# Values estimated by a neural network for materials that may not exist

Within ML-r²SCAN, CrNi₂PPd₂ (Pm) is found to have an average volume per atom of 12.8 A^3/atom.
Ni₂PrTaO₆ (R3) (at 300 kelvin) was studied in ML-r2SCAN+U, where its median heat-carrier speed equals 2.89 km s⁻¹.
Within ML-r2SCAN+rVV10, Ni₃Ag₇ (R3̄m) is found to have an absolute spin polarisation at the Fermi level of 9.6 %.
Within ML-HSE06, Li on Mg's site in MgZnTe2 (P-4m2) (remark: further charges may be stable) is found to have a (0/−) acceptor level below the conduction band of 2.38 eV.